These calculated values have been blurred a little, so none is exact

Calculations on the Ge-Na pair (Ge_Si–Na_i) in diamond cubic Si with approximate HSE yield a pairing energy (positive means attraction) for neutral defects of -0.12 eV.
Calculations on the Ca-Ge pair (Ca_Al–Ge_Al) in wurtzite AlN with approximate HSE yield a pairing energy (positive means attraction) for neutral defects of 5.22 eV.
Calculations on Re on W's site next to a vacancy of W in 2H-WS2 (space group P63/mmc) with approximate HSE (remark: the donor level of Re_W is probably too deep) yield a pairing energy (positive means attraction) for Re_W[+] + V_W[-] -> (Re_W–V_W)[0] of 0.41 eV.
Calculations on the B-Mg pair (B_Ga–Mg_Ga) in wurtzite GaN with approximate HSE yield a pairing energy (positive means attraction) for B_Ga[0] + Mg_Ga[0] -> (B_Ga–Mg_Ga)[0] of 0.54 eV.